Surrogate-model predictions

Compound & Symmetry & Case & Theory & Result \\
\hline
α-Al2O3 & - & substitutional In on the Al site adjacent to the S-on-O substitution & surrogate HSE06 & binding energy of the complex formed via In_Al(0) + S_O(+1) → In_Al–S_O(+1) 0.33 eV \\
diamond-cubic Ge & Fd-3m & Cl_i interstitial paired with a H interstitial & surrogate HSE06 & pair binding energy (Cl_i(+1) + H_i(-1) → Cl_i–H_i(0)) 1.39 eV \\